Estimates for ideal, clean interfaces

[ML-predicted r2SCAN+rVV10] Cu₃Au(110) (Pm-3m) with an Y₃Ge₅(001) (Fdd2) overlayer: work of separation = 2.4 J/m^2
[ML-predicted r2SCAN+rVV10] K₂Se₃(100) (Cmc2₁) with a Te(10-10) (P3₁21) overlayer: work of separation = 0.3 J/m^2
[ML-predicted r2SCAN+rVV10] InP(111)A (F-43m) with a TmAu(111) (Pm-3m) overlayer (remark: this method failed a lab check: work of separation): work of separation = 2.4 J/m^2
[ML-predicted r2SCAN+rVV10] HfSiO₄(101) (I4₁/amd) with a PtSn₂(110) (Fm-3m) overlayer (remark: this method failed a lab check: work of separation): work of separation = 0.9 J/m^2
[ML-predicted r2SCAN+rVV10] Ca₃WO₆(10-1) (P2₁/c) with a LaSn₃(110) (Pm-3m) overlayer (remark: this method failed a lab check: work of separation): work of separation = 1.2 J/m^2
[ML-predicted r2SCAN+rVV10] FeAs₂(001) (Pnnm) with a CsS(011) (Immm) overlayer: work of separation = 0.8 J/m^2
[ML-predicted r2SCAN+rVV10] Zr-terminated ZrB₂(0001) (aluminium diboride structure)–Pb(111) interface (remark: this method has passed no lab check, and failed one on pairs that react): work of separation = 2.6 J/m^2
[ML-predicted r2SCAN+rVV10] PaIr₃(100) (Pm-3m) with a NbSi₂(0001) (P6₂22) overlayer: work of separation = 5 J/m^2